Surrogate-model predictions

Q: What does ML-predicted r2SCAN+rVV10 give for Zn2V2O7(021)/CdF2(110)?
A: The work per unit area to separate the interface into two free surfaces is 0.97 J m⁻².

Q: What does ML-predicted r2SCAN+rVV10 give for TiAl(110)/perovskite CaSnO3(001) (remark: this method failed a lab check: work of separation)?
A: The work per unit area to separate the interface into two free surfaces is 3.09 J m⁻².